A fitted model's guesses for real and hypothetical materials (not simulated directly):

Er2Rh9Ga3 [Cmcm], (110) surface by an ML model of the study of adsorption in HSE06 (starting from r2SCAN's structures) => DFT-HSE06 adsorption energy of atomic hydrogen -0.9 eV
N$_{28}$O$_{4}$Zr$_{23}$ [C2/m, no. 12], (010) face by ML-DFT (r2SCAN) => meta-GGA (r2SCAN) adsorption energy for *H -0.9 eV
HfRh$_{4}$Te$_{8}$ [R$\bar{3}$m, no. 166], (01$\bar{1}$2) face by ML-RPBE => *CO adsorption energy ΔE from RPBE -1.2 eV
RhS$_{4}$ScSe$_{9}$Sr$_{13}$ [P2$_{1}$/c, no. 14], (10$\bar{1}$) face by ML-RPBE => RPBE-calculated hydrogen adsorption energy ΔE_H* -0.1 eV
Al$_{4}$FeGa$_{3}$Y$_{3}$ [P$\bar{6}$m2, no. 187], (11$\bar{2}$2) face by ML-DFT (r2SCAN) => energy of adsorption of H$_{2}$O (r²SCAN meta-GGA) -0.9 eV
C$_{3}$Lu$_{3}$Zr [I4$_{1}$32, no. 214], (310) face by an ML model of the study of adsorption in HSE06 (starting from r2SCAN's structures) => DFT-HSE06 adsorption energy of atomic chlorine -3.3 eV
Ca$_{3}$Ga$_{3}$PtSi$_{2}$ [P$\bar{6}$2m, no. 189], (10$\bar{1}$1) face by ML-RPBE => RPBE-calculated hydrogen adsorption energy ΔE_H* -0.4 eV
Cs$_{6}$Cu$_{7}$MgO$_{16}$ [P$\bar{1}$, no. 2], (115) face by ML-DFT (r2SCAN) => energy of adsorption of NH$_{3}$ (r²SCAN meta-GGA) -1.0 eV
Co$_{3}$Fe$_{2}$ [R$\bar{3}$m, no. 166], (0001) face by an ML model of the study of adsorption in HSE06 (starting from r2SCAN's structures) => ΔE$_{ads}$(N$_{2}$) at the HSE06 level -0.5 eV
B$_{9}$Pt$_{2}$Ti$_{4}$ [P3m1, no. 156], (01$\bar{1}$8) face by ML-RPBE => RPBE-calculated hydrogen adsorption energy ΔE_H* -0.6 eV
Pt$_{5}$Sb$_{3}$ [Pbam, no. 55], (041) face by ML-RPBE => *CH$_{3}$ adsorption energy ΔE from RPBE 0.9 eV
Zn2Ga6Fe4Ni3Pd9 [P-3m1], (0001) surface by ML-RPBE => *OH adsorption energy ΔE from RPBE 0.3 eV
LiCoGe [P4/nmm], (001) surface by an ML model of the study of adsorption in HSE06+D4 (starting from r2SCAN's structures) => ΔE_H* (HSE06+D4) 0.1 eV
Bi$_{2}$Pd$_{3}$S$_{2}$ [C2/m, no. 12], (001) face by ML-RPBE => *OH adsorption energy ΔE from RPBE 0.6 eV
Rh$_{5}$Sc [Cmmm, no. 65], (131) face by ML-RPBE => RPBE-calculated sulfur adsorption energy ΔE_S* -2.3 eV
Pd$_{5}$SbSe [P4/mmm, no. 123], (001) face by ML-RPBE => RPBE-calculated hydrogen adsorption energy ΔE_H* -0.2 eV
PdZn [Pm$\bar{3}$m, no. 221], (110) face by ML-BEEF-vdW, on RPBE's structures => O adsorption energy (BEEF-vdW) 0.9 eV
InTi4N3 [P63/mmc], (10-10) surface by ML-RPBE => RPBE-calculated hydrogen adsorption energy ΔE_H* -0.5 eV
Cu$_{2}$Fe$_{5}$O$_{24}$P$_{6}$ [P$\bar{1}$, no. 2], (011) face by an ML model of the study of adsorption in HSE06 (starting from r2SCAN+rVV10's structures) => ΔE$_{ads}$(H$_{2}$O) at the HSE06 level -1.0 eV
Hf$_{4}$SiTe$_{2}$ [Cmcm, no. 63], (010) face by ML-RPBE => RPBE-calculated hydrogen adsorption energy ΔE_H* -0.5 eV
Cr$_{7}$Ga [I4/mmm, no. 139], (001) face by ML-RPBE => RPBE-calculated oxygen adsorption energy ΔE_O* -1.1 eV
Al$_{2}$BGaLi$_{4}$Te$_{8}$ [P$\bar{1}$, no. 2], (120) face by ML-DFT (r2SCAN) => meta-GGA (r2SCAN) adsorption energy for *H 0.1 eV
Mo3Te3I [R-3], (11-26) surface by an ML model of the study of adsorption in HSE06+D4 (starting from r2SCAN's structures) => ΔE_H* (HSE06+D4) 0.1 eV
Ga$_{30}$TaZn$_{7}$ [Pccm, no. 49], (120) face by ML-DFT (r2SCAN) => energy of adsorption of H$_{2}$O (r²SCAN meta-GGA) -0.5 eV
Zr3CoZn [Cmcm], (023) surface by ML-RPBE => RPBE-calculated oxygen adsorption energy ΔE_O* -2.9 eV
BaO$_{6}$SrZr$_{2}$ [Fm$\bar{3}$m, no. 225], (211) face by ML-RPBE => *OH adsorption energy ΔE from RPBE 0.6 eV
Ba3FeMo2O9 [P4/mmm], (111) surface by ML-DFT (r2SCAN) => meta-GGA (r2SCAN) adsorption energy for *O -0.9 eV
Ni$_{3}$YZn$_{9}$ [C2/m, no. 12], (001) face by ML-RPBE => RPBE-calculated chlorine adsorption energy ΔE_Cl* -1.5 eV
Au$_{2}$GeP$_{2}$ [I4/mmm, no. 139], (001) face by ML-DFT (r2SCAN) => meta-GGA (r2SCAN) adsorption energy for *H 0.0 eV
Ti2ZrO [Cc], (021) surface by ML-DFT (r2SCAN) => meta-GGA (r2SCAN) adsorption energy for *H -1.4 eV
As$_{2}$Mn$_{2}$Sr [I4/mmm, no. 139], (001) face by ML-RPBE => *CO adsorption energy ΔE from RPBE -0.3 eV
B$_{3}$Co$_{23}$Fe$_{3}$Mn$_{3}$Rh$_{6}$ [R3m, no. 160], (11$\bar{2}$0) face by ML-RPBE => RPBE-calculated oxygen adsorption energy ΔE_O* -0.5 eV